# Values estimated by a neural network (not first-principles results)

ML-r²SCAN+rVV10 run on Sr3ZnCl8 (space group R-3m) finished: ab-plane hole mass = 2.88 m0
ML-r2SCAN run on Mn4Co5Bi (space group C2/m) finished: r.m.s. Fermi speed = 3.04 ×10⁵ m/s
ML-r2SCAN run on Mg6RhCa5 (space group Cmmm) finished: interband imaginary permittivity ε″ at 0.5 eV = 87
ML-r2SCAN run on In7AlO12 (space group C2/c) finished: frequency of the highest polar LO mode = 679 cm-1
ML-r2SCAN run on HfZn4Ga2 (space group Cmmm) finished: real part of the dielectric function at 633 nm = 2.3
ML-r2SCAN run on Pd2Sc2O7 (space group Fd-3m), at 300 K finished: wave-like tunneling share of κL in percent = 4.6
ML-r2SCAN run on ZnAl3O4(OH)3 (space group P2_1/c) finished: single-crystal elastic constant C12 = 94 GPa
ML-r2SCAN run on BaMg2As2 (space group I4/mmm) finished: vibrational contribution to the free energy at 50 K = 29.4 meV atom⁻¹
ML-r²SCAN+rVV10 run on Sr4MoIr2W (space group Imm2) finished: r.m.s. Fermi speed = 4.12 ×10⁵ m/s
ML-r²SCAN+rVV10 run on Tm5NbGeTe7 (space group C2/m) finished: T_lum (film thickness 10 nm) = 45.8 %
ML-r2SCAN run on Zr3Cu2Bi3 (space group P-62m) finished: product of resistivity and electron mean free path along the most favourable axis = 20.4 ×10⁻¹⁶ Ω m²
ML-r²SCAN+rVV10 shifted to the HSE06 gap run on Na2InRbCl6 (space group R3) finished: refractive index at 589 nm (E ⊥ c) = 1.67
ML-r²SCAN with HSE06 band edges run on GaAl3N4 (space group P-43m), Ga-site Ti, in the growth that favours it most (remark: further charges may be stable) finished: formation energy at the VBM for charge state 0 = 2.04 eV
ML-r²SCAN+U shifted to the HSE06 gap run on Fe2InO2(BO3) (space group Pbam) finished: refractive index at 589 nm for light polarized along c = 1.98
ML-r2SCAN run on Ba2GeB2O7 (space group P-42_1m) finished: effective LO phonon energy ħω_LO = 62.7 meV
ML-r2SCAN run on Ag6Sr (space group R-3m) finished: absorption cross section per unit volume of a small sphere in water from 700 to 1350 nm = 2.49 μm²/μm³
ML-r²SCAN+rVV10 and r²SCAN run on Ag2ScBiSe4 (space group I-4) finished: magnitude of the hydrostatic piezoelectric coefficient dh = 0.56 pC/N
ML-r2SCAN run on K2PaTaO6 (space group Fm-3m) finished: electron density-of-states effective mass = 24.5 m0
ML-r2SCAN run on SrHf4N6 (space group Cmcm) finished: vibrational part of the static dielectric constant = 33.8
ML-r2SCAN run on Rh3Al3Sb (space group R-3m) finished: interband imaginary permittivity ε″ at 5 eV = 7.70
ML-HSE06 with spin–orbit coupling run on AlGaN (Al content 18.75%)/InAlN (In content 37.5%), (0001) orientation, at the in-plane lattice constant of Mg0.125Zn0.875O finished: estimated Eg(Al0.1875Ga0.8125N) = 3.31 eV
ML-r2SCAN run on Sr2LiBi3TeSeF8 (space group P3m1) finished: in-plane (ab) electron effective mass = 0.34 m0
ML-r2SCAN run on Ra5Ta4O15 (space group P-3m1) finished: isochoric specific heat capacity (298 K) = 0.234 J/(g K)
ML-r²SCAN+U+rVV10 run on C12H16Cl3KMnO15 (space group P1) finished: bandgap pressure coefficient αP = -89 meV/GPa